Rough figures, taken from calculations and perturbed at random

- silicon, Bi_Si-S_Si complex: approximate HSE06 binding energy when E_F lies at the conduction band's bottom 1.4 eV
- A-La2O3, Hf atom occupying a La site beside Ge replacing a La atom: approximate HSE06 (remark: the host may rearrange around Ge_La–Hf_La(-2)) binding energy of the -2 complex 0.82 eV
- α-quartz SiO2, Ge in place of one Si atom paired with substitutional N on the O sublattice: approximate HSE06 energy lowering upon pairing, Ge_Si(0) + N_O(+1) → Ge_Si–N_O(+1) -0.03 eV
- β-Ga2O3, Zr on Ga's site next to a vacancy of Ga: approximate HSE06 (remark: Zr_Ga–v_Ga(+2) can rearrange into a lower defect; the host may rearrange around Zr_Ga–v_Ga(+2); Zr_Ga–v_Ga can rearrange into a lower defect; v_Ga(+1) can rearrange into a lower defect; the host may rearrange around v_Ga(+1); v_Ga can rearrange into a lower defect) fixed-charge binding energy for Zr_Ga(+1) + v_Ga(+1) → Zr_Ga–v_Ga(+2) -0.65 eV
- alpha-Al2O3, nearest-neighbor pair of substitutional Zr on the Al sublattice and a Zr atom occupying an Al site: approximate HSE06 binding energy (positive if they attract) (Zr_Al(0) + Zr_Al(+1) → Zr_Al–Zr_Al(+1)) 1.17 eV
- HfZrO4 (Pc), substitutional yttrium on the hafnium sublattice next to yttrium replacing a hafnium atom, an ordered alloy: approximate HSE06 neutral complex dissociation energy -0.16 eV
- wurtzite GaN (P63mc), In-on-Ga substitution and a single In atom replacing Ga on neighbouring sites: approximate HSE06 binding energy (Fermi level at the valence band's top) -0.39 eV
- monoclinic HfO2, complex of one Mg atom in place of a host Hf atom and the N_O substitutional defect at nearest-neighbour separation: approximate HSE06 binding energy when E_F lies at the conduction band's bottom -0.73 eV
- 4H-SiC, Ga on Si's site next to a vacancy of Si: approximate HSE06 (remark: Ga_Si–v_Si(0) can rearrange into a lower defect; Ga_Si–v_Si can rearrange into a lower defect; v_Si can rearrange into a lower defect) E_B (neutral) 0.22 eV
- bixbyite Y2O3, single O interstitial adjacent to a single H interstitial: approximate HSE06 complex binding energy, H_i(-1) + O_i(-2) → H_i–O_i(-3) -0.28 eV
- monoclinic ZrO2, first-neighbour pair formed by the C_O substitutional defect and C substituting for O: approximate HSE06 (remark: a level of C_O–C_O may be missing) binding energy with pair and constituents neutral 4.36 eV
- rutile SnO2, Nb_Sn-Sb_Sn pair: approximate HSE06 binding energy (positive if they attract) (between neutral defects) -0.67 eV